Neural-network predictions for possibly hypothetical materials

[an ML model of a dielectric-dependent hybrid with spin–orbit coupling] interface of β-Al1.5In0.25Ga0.25O3 with β-Al0.5In0.25Ga1.25O3, strained to β-AlGaO3 (−201) (remark: this method failed a lab check): barrier height for holes going from the first layer to the second layer = -0.34 eV
[an ML model of a dielectric-dependent hybrid with spin–orbit coupling] KTa0.5Nb0.5O3/YGaO3 on LSAT(001) (remark: this method failed a lab check): barrier height for holes going from the first layer to the second layer = 0.18 eV
[an ML model of a dielectric-dependent hybrid with spin–orbit coupling] interface of PbZrxSn1−xO3 (x = 0.75) with SrZrO3, strained to LaScO3 (001) (remark: this method failed a lab check): barrier height for holes going from the first layer to the second layer = 1.18 eV
[an ML model of a dielectric-dependent hybrid with spin–orbit coupling] KTaO3/PbSnO3 on BaHf0.75Ti0.25O3(001) (remark: this method failed a lab check): barrier height for holes going from the first layer to the second layer = -0.34 eV
[an ML model of a dielectric-dependent hybrid with spin–orbit coupling] PbSn0.75Ti0.25O3/CaZrO3 on KNbO3(001) (remark: this method failed a lab check): barrier height for holes going from the first layer to the second layer = 1.02 eV
[an ML model of a dielectric-dependent hybrid with spin–orbit coupling] interface of LaScxY1−xO3 (x = 0.75) with LaScxIn1−xO3 (x = 0.5), strained to GdScO3 (001) (remark: this method failed a lab check): barrier height for holes going from the first layer to the second layer = 0.02 eV
[an ML model of a dielectric-dependent hybrid with spin–orbit coupling] CaZrO3/SrGeO3 on SrTiO3(001) (remark: this method failed a lab check): barrier height for holes going from the first layer to the second layer = -0.36 eV
[an ML model of a dielectric-dependent hybrid with spin–orbit coupling] SrSn0.25Ti0.75O3/LaScO3 on NaTa0.5Sb0.5O3(001) (remark: this method failed a lab check): barrier height for holes going from the first layer to the second layer = -0.19 eV
[an ML model of a dielectric-dependent hybrid with spin–orbit coupling] interface of β-(AlxGa1−x)2O3 (x = 0.125) with β-Al0.75In0.5Ga0.75O3, strained to β-AlIn0.25Ga0.75O3 (001) (remark: this method failed a lab check): barrier height for holes going from the first layer to the second layer = -0.14 eV
[an ML model of a dielectric-dependent hybrid with spin–orbit coupling] KNbO3/SrHfO3 on Ba0.5Sr0.5Zr0.25Hf0.75O3(001) (remark: this method failed a lab check): barrier height for holes going from the first layer to the second layer = 0.78 eV
[an ML model of a dielectric-dependent hybrid with spin–orbit coupling] interface of NaSbO3 with LaScO3, strained to PbHf0.5Sn0.5O3 (001) (remark: this method failed a lab check): barrier height for holes going from the first layer to the second layer = -0.38 eV
[an ML model of a dielectric-dependent hybrid with spin–orbit coupling] interface of β-(AlxIn1−x)2O3 (x = 0.75) with β-Al0.75In0.5Ga0.75O3, strained to β-Al1.5Ga0.5O3 (−201) (remark: this method failed a lab check): barrier height for holes going from the first layer to the second layer = -0.35 eV
[an ML model of a dielectric-dependent hybrid with spin–orbit coupling] β-Al1.25In0.5Ga0.25O3/β-Al0.5In0.25Ga1.25O3 on β-In0.25Ga1.75O3(001) (remark: this method failed a lab check): barrier height for holes going from the first layer to the second layer = -0.24 eV
[an ML model of a dielectric-dependent hybrid with spin–orbit coupling] interface of LaScO3 with KTaxSb1−xO3 (x = 0.5), strained to SrZrO3 (001) (remark: this method failed a lab check): barrier height for holes going from the first layer to the second layer = 0.18 eV
[an ML model of a dielectric-dependent hybrid with spin–orbit coupling] interface of BaSnO3 with BaxCa1−xZrO3 (x = 0.5), strained to SrTiO3 (001) (remark: this method failed a lab check): barrier height for holes going from the first layer to the second layer = -0.28 eV
[an ML model of a dielectric-dependent hybrid with spin–orbit coupling] KTaO3/NaSbO3 on NaNbO3(001) (remark: this method failed a lab check): barrier height for holes going from the first layer to the second layer = 0.60 eV
[an ML model of a dielectric-dependent hybrid with spin–orbit coupling] interface of SrSnO3 with SrTixGe1−xO3 (x = 0.75), strained to YSc0.25In0.75O3 (001) (remark: this method failed a lab check): barrier height for holes going from the first layer to the second layer = -0.96 eV
[an ML model of a dielectric-dependent hybrid with spin–orbit coupling] K0.5Na0.5SbO3/LaAl0.25Sc0.75O3 on KNbO3(001) (remark: this method failed a lab check): barrier height for holes going from the first layer to the second layer = -0.55 eV
[an ML model of a dielectric-dependent hybrid with spin–orbit coupling] SrZr0.25Sn0.75O3/YScO3 on KTaO3(001) (remark: this method failed a lab check): barrier height for holes going from the first layer to the second layer = -0.79 eV
[an ML model of a dielectric-dependent hybrid with spin–orbit coupling] interface of β-AlGaO3 with β-Ga2O3, strained to β-Al0.5Ga1.5O3 (010) (remark: this method failed a lab check): barrier height for holes going from the first layer to the second layer = 0.00 eV
[an ML model of a dielectric-dependent hybrid with spin–orbit coupling] interface of NaTaO3 with KTaxSb1−xO3 (x = 0.25), strained to LaAlO3 (001) (remark: this method failed a lab check): barrier height for holes going from the first layer to the second layer = 0.29 eV
[an ML model of a dielectric-dependent hybrid with spin–orbit coupling] interface of KTaxNb1−xO3 (x = 0.75) with SrxPb1−xHfO3 (x = 0.5), strained to SrTiO3 (001) (remark: this method failed a lab check): barrier height for holes going from the first layer to the second layer = -1.13 eV
[an ML model of a dielectric-dependent hybrid with spin–orbit coupling] interface of BiAlO3 with PbSnxTi1−xO3 (x = 0.25), strained to CaTiO3 (001) (remark: this method failed a lab check): barrier height for holes going from the first layer to the second layer = -0.42 eV
[an ML model of a dielectric-dependent hybrid with spin–orbit coupling] interface of β-Al1.25In0.25Ga0.5O3 with β-(AlxGa1−x)2O3 (x = 0.75), strained to β-Al0.25In0.5Ga1.25O3 (−201) (remark: this method failed a lab check): barrier height for holes going from the first layer to the second layer = 0.19 eV